Output of a DFT surrogate:

ML-DFT (r2SCAN) gives ZnGaCu2Ag2Pd2 (F-43m) a ħω_p of 7.70 eV.
ML-r2SCAN+rVV10 gives BeSiAs$_2$(010) surface (Pna2$_1$, no. 33) an ionization potential of 5.35 eV.
ML-DFT (PBEsol) predicts that Ta$_6$Co$_7$SiGe$_3$ (P4/mmm, no. 123) has a bulk resistivity at room temperature of 80 uOhm cm.
ML-r2SCAN+rVV10 predicts that ZrNi$_3$As$_2$(311) surface (C2/m, no. 12) has an E$_{vac}$ − E$_F$ of 4.51 eV.
ML-DFT (r2SCAN) predicts that La5Cu5C6 (P4/nbm) has a ΔH$_f$ of -0.19 eV per atom.
ML-DFT (r2SCAN) predicts that Ca$_9$In$_2$Cu$_7$ (Cmmm, no. 65) has a ħω_p of 3.83 eV.
ML-hybrid DFT (HSE06) predicts that CsNaO (I4/mmm) has a predicted band-gap energy of 3.00 eV.
an ML model of a dielectric-dependent hybrid + SOC predicts that the Ba$_{0.5}$Sr$_{0.5}$Hf$_{0.5}$Sn$_{0.5}$O$_3$/LaInO$_3$ interface (substrate: KTaO$_3$(001)) (remark: this method failed a lab check) has a valence band offset ΔE$_v$ (positive if lower in LaInO$_3$) of -0.79 eV.